Surrogate-model predictions for real and hypothetical materials (not first-principles results)

When a Cr2Al3(1 1 1) slab (space group P4132, cubic) is calculated with ML-RPBE, the adsorption energy of OOH by RPBE is 2.40 eV.